Q: What does ML-r²SCAN give for amorphous Si0.77La0.16Ti0.07O1.49N0.28 (remark: a learned potential made the glass)?
A: The formation energy is -2.72 eV per atom.

Q: What does ML-r²SCAN give for amorphous SiO2–B2O3–P2O5 (87 mol% SiO2, 8.5 mol% B2O3, 4.5 mol% P2O5) (remark: a learned potential made the glass)?
A: The static dielectric constant ε_0 is 3.76.

Q: What does ML-r²SCAN give for Hg20 S3 Sb1 Se16 [R3m]?
A: The average linear thermal expansion coefficient at 300 K is 6.8 10⁻⁶/K.

Task: estimate the ML-r²SCAN result for Be2 Bi7 Li3 O20 Te2 [P2_1/m].
Answer: predicted bandgap energy 2.58 eV

Q: What does ML-r2SCAN+rVV10 with HSE06 band edges give for the Zn(10-10)/PbI2 monolayer contact (remark: this method failed a lab check)?
A: The electron barrier height is 0.01 eV.

Q: What does ML-r2SCAN+rVV10 give for the Cl4 Nb4 O12 Pb1 Sn3(20-1) surface [P-1]?
A: The E_surf is 0.42 J m-2.

Q: What does ML-r2SCAN+rVV10 with HSE06 band edges give for WO3(001) with a TiN(001) overlayer?
A: The electron barrier height is 0.10 eV.

Q: What does ML-RPBE give for the D03 Fe3Si(110) surface?
A: The RPBE adsorption energy of N is -0.63 eV.

Task: estimate the ML-r2SCAN+rVV10 with HSE06 band edges result for P-3m1 TiS2(0001) on P21/m ZrS3(001).
Answer: valence band offset of the film with respect to the substrate 0.63 eV

Task: estimate the ML-r2SCAN+rVV10 with HSE06 band edges result for a film of rhombohedral NaInSe2(10-14) on orthorhombic SrSnO3(010).
Answer: valence band offset of the film with respect to the substrate 1.64 eV

Task: estimate the ML-r²SCAN result for the F4 Mg1 Pb1(101) surface [P4/mmm].
Answer: IP 7.31 eV

Task: estimate the ML-r2SCAN+rVV10 result for the Bi2 Mo1 O6(110) surface [Aea2].
Answer: E_surf 0.79 J m-2

Task: estimate the ML-r2SCAN, quasi-harmonic to first order result for Ce3P2N2 [R-3m].
Answer: mean linear thermal expansion coefficient at 300 K from r2SCAN 8.5 10⁻⁶/K

Task: estimate the ML-r²SCAN result for amorphous Ta78Te22 oxynitride with 38% N (remark: a learned potential made the glass).
Answer: static dielectric constant ε_0 24.0

Task: estimate the ML-r²SCAN result for amorphous Si0.65B0.23Al0.12O0.77N0.71 (remark: a learned potential made the glass).
Answer: static dielectric constant ε_0 5.99

Q: What does ML-r²SCAN give for amorphous ZnO–SnO2–Ga2O3–HfO2 (67.4 mol% ZnO, 16.8 mol% SnO2, 5.3 mol% Ga2O3, 10.5 mol% HfO2) (remark: a learned potential made the glass)?
A: The static dielectric constant ε_0 is 14.4.

Q: What does ML-r²SCAN give for the Ca1 Ga2 Ge2(0001) surface [P-3m1]?
A: The DFT-r2SCAN adsorption energy of atomic chlorine is -1.10 eV.

Q: What does ML-r2SCAN+rVV10 give for amorphous As59Ge25Se16 (remark: a learned potential made the glass)?
A: The Young's modulus E is 35.1 GPa.

Task: estimate the ML-r2SCAN+rVV10 result for P63/mmc Ti3SiC2(0001) on P21/c As2Se3(010) (remark: this method failed a lab check).
Answer: work of separation 3.41 J m-2

Task: estimate the ML-GGA-PBEsol result for the (101) surface of TaNi3C [Pnma].
Answer: E_surf 2.40 J m-2

Task: estimate the ML-r²SCAN result for amorphous P10Sb13Te58Se19 (remark: a learned potential made the glass).
Answer: static dielectric constant ε_0 33.2

Task: estimate the ML-r2SCAN+rVV10 result for Sn4Al [Fmm2].
Answer: modulus of rigidity 19.2 GPa

Q: What does ML-r²SCAN give for Ba2 La1 Nb1 O6 [R-3]?
A: The K_0 is 124 GPa.

Q: What does ML-r2SCAN+rVV10 give for amorphous SiO2–Ta2O5–Al2O3–Y2O3 (54 mol% SiO2, 18.2 mol% Ta2O5, 15.3 mol% Al2O3, 12.4 mol% Y2O3) (remark: a learned potential made the glass)?
A: The Young's modulus E is 86 GPa.

Q: What does ML-HSE06 + SOC give for the In0.1875Ga0.8125P0.5Sb0.5/Al0.125Ga0.875As0.875Sb0.125 interface, strained to AlAs0.4375P0.5625 (110) (remark: this method failed a lab check)?
A: The conduction band offset of the second layer with respect to the first layer is 0.19 eV.

Task: estimate the ML-r2SCAN+rVV10 with HSE06 band edges result for Te vacancy in CuAlTe2 [P-4m2] (in the growth that favours it most) (remark: further charges may be stable).
Answer: energy of defect formation with the Fermi level at the gap centre 2.74 eV

Q: What does ML-r²SCAN give for Ca5Si3/InGaAs2(001)?
A: The interface energy E_int is -0.96 J m-2.

Q: What does ML-r²SCAN give for the Ni4 Sc1 Si2(110) surface [P4_2/mnm]?
A: The work function Φ is 4.12 eV.

Task: estimate the ML-r2SCAN+rVV10 result for Fm-3m CaF2(111) on Pm-3m RbCaF3(100) (remark: this method failed a lab check).
Answer: work of separation 0.56 J m-2

Task: estimate the ML-HSE06 + SOC result for In0.5625Al0.4375As/AlSb on InP(110) (remark: this method failed a lab check).
Answer: conduction band offset of the second layer with respect to the first layer 0.32 eV

Q: What does ML-r²SCAN give for the (001) surface of Mg2S2Br3 [P-1]?
A: The E_surf is 0.05 J m-2.

Task: estimate the ML-r²SCAN result for Au2 Ru1 Te3 [P1].
Answer: ρ(300 K) 100 μΩ·cm